Estimated by a model fitted to DFT

tetragonal CoSn₂(100)/cubic LaMg₂(111) interface by surrogate r²SCAN+rVV10 -> work of separation per unit area 2.47 J/m²
YSi(111) with an Au(111) overlayer by surrogate r²SCAN+rVV10 (remark: this method has passed no lab check, and failed one on pairs that react) -> interface separation energy 2.24 J/m²
C49 ZrSi₂(021)/tetragonal TiAl(001) interface by surrogate r²SCAN+rVV10 -> work of separation per unit area 3.9 J/m²
hexagonal Nb₃Te₄(101̄0)/cubic RbI(110) interface by surrogate r²SCAN+rVV10 (remark: this method failed a lab check: work of separation) -> work of separation per unit area 0.46 J/m²
hexagonal LiPd(101̄1)/cubic Fe₄N(111) interface by surrogate r²SCAN+rVV10 -> work of separation per unit area 3.13 J/m²
P21/c La2SiO5(010) on P42/mnm MnO2(100) by surrogate r²SCAN+rVV10 -> work of separation per unit area 1.11 J/m²
P6/mmm NbAu2(10-11) on I41/amd Sn(110) by surrogate r²SCAN+rVV10 -> work of separation per unit area 2.18 J/m²
LaInO₃(010) with a Li(110) overlayer by surrogate r²SCAN+rVV10 (remark: this method failed a lab check: a work of adhesion's change between two substrates) -> interface separation energy 3.37 J/m²
tetragonal ZrO₂(100)/cubic C(110) interface by surrogate r²SCAN+rVV10 -> work of separation per unit area 1.61 J/m²
cubic TmMg(100)/ε-Cu₁₅Si₄(110) interface by surrogate r²SCAN+rVV10 -> work of separation per unit area 3.24 J/m²
Y₂SiO₅(1̄11) with a NiAl(110) overlayer by surrogate r²SCAN+rVV10 (remark: this method failed a lab check: a work of adhesion's change between two substrates) -> interface separation energy 1.32 J/m²
hexagonal PtSb(101̄1)/monoclinic Nb₂Se₃(101̄) interface by surrogate r²SCAN+rVV10 -> work of separation per unit area 0.94 J/m²
cubic TiRu(111)/rock-salt TbTe(100) interface by surrogate r²SCAN+rVV10 -> work of separation per unit area 2.27 J/m²
cubic TiN(100)/cubic YPt₃(100) interface by surrogate r²SCAN+rVV10 -> work of separation per unit area 3.06 J/m²
rock-salt NdTe(100)/cubic CoSi(100) interface by surrogate r²SCAN+rVV10 -> work of separation per unit area 2.22 J/m²
cubic NiAl(110)/tetragonal Pr₂O₂Te(101) interface by surrogate r²SCAN+rVV10 (remark: this method failed a lab check: work of separation) -> work of separation per unit area 0.86 J/m²